A fitted model's guesses for known or invented materials

## LaRbSiS$_4$ (P3, No. 143), temperature: 300
ML-r2SCAN+rVV10 results
directionally averaged lattice thermal conductivity κ$_l$ at room temperature for a monoisotopic composition (Peierls–Boltzmann equation, r2SCAN): 0.9 W/m-K

## silver bismuth sulfide (P3$_1$, No. 144), calculated at 300 K
ML-r2SCAN+rVV10 results
isotopically pure lattice thermal conductivity: 0.6 W/m-K

## Ba6GeN2Se (Pmn21), temperature: 300
ML-DFT (r2SCAN) results
directionally averaged lattice thermal conductivity κ$_l$ at room temperature for a monoisotopic composition (Peierls–Boltzmann equation, r2SCAN): 0.7 W/m-K

## Al$_4$Y$_2$Ca$_2$O$_{11}$ (Cm, No. 8), calculated at 300 K
ML-DFT (r2SCAN) results
isotopically pure lattice thermal conductivity: 3.0 W/m-K

## YAgSe$_2$ (P2$_1$2$_1$2$_1$, No. 19), calculated at 300 K
ML-DFT (r2SCAN) results
isotopically pure lattice thermal conductivity: 0.8 W/m-K

## VRbTeO$_6$ (Ima2, No. 46), calculated at 300 K
ML-r2SCAN+U results
isotopically pure lattice thermal conductivity: 2.3 W/m-K

## Ba$_3$NaPo$_3$Au (R32, No. 155), temperature: 300
ML-DFT (r2SCAN) results
directionally averaged lattice thermal conductivity κ$_l$ at room temperature for a monoisotopic composition (Peierls–Boltzmann equation, r2SCAN): 0.7 W/m-K

## Cd2PtO4 (Cmmm)
ML-DFT (r2SCAN) results
directionally averaged lattice thermal conductivity κ$_l$ at room temperature for a monoisotopic composition (Peierls–Boltzmann equation, r2SCAN): 12 W/m-K

## Zn$_7$HgRb$_{28}$P$_{14}$ (R$\bar{3}$, No. 148), temperature: 300
ML-DFT (r2SCAN) results
directionally averaged lattice thermal conductivity κ$_l$ at room temperature for a monoisotopic composition (Peierls–Boltzmann equation, r2SCAN): 0.4 W/m-K

## EuKO$_2$ (R$\bar{3}$m, No. 166), calculated at 300 K
ML-DFT (r2SCAN) results
isotopically pure lattice thermal conductivity: 7 W/m-K

## Ag3Hg2Sb3Te8 (P-4), at 300 K
ML-r2SCAN+rVV10 results
isotopically pure lattice thermal conductivity: 0.4 W/m-K

## lanthanum chromite (R$\bar{3}$c, No. 167), temperature: 300
ML-DFT (r2SCAN) results
directionally averaged lattice thermal conductivity κ$_l$ at room temperature for a monoisotopic composition (Peierls–Boltzmann equation, r2SCAN): 4 W/m-K